ML-r²SCAN predicts that CoRh6Ir5 in Immm, No. 71 has an imaginary dielectric function ε2 (interband only) at 1 eV of 96.

ML-r²SCAN gives Hf3ZrGaSb in Cm, No. 8 an imaginary dielectric function ε2 (interband only) at 1 eV of 27.9.

ML-r²SCAN gives Sc2Ta in C2/m, No. 12 an imaginary dielectric function ε2 (interband only) at 1 eV of 35.2.

ML-r²SCAN gives LiCd3Tc2Ir2 in P63/mmc, No. 194 an imaginary dielectric function ε2 (interband only) at 1 eV of 36.6.

ML-r²SCAN gives Pd12AgSn3 in P4/mmm an imaginary dielectric function ε2 (interband only) at 1 eV of 46.4.

ML-r²SCAN gives Ir8Au in R3m an imaginary dielectric function ε2 (interband only) at 1 eV of 74.

ML-r²SCAN predicts that CaAg5In7 in Imm2, No. 44 has an imaginary dielectric function ε2 (interband only) at 1 eV of 64.

ML-r²SCAN gives Ba5Hf6Sn6Ge9Ir12 in P-4m2, No. 115 an imaginary dielectric function ε2 (interband only) at 1 eV of 16.0.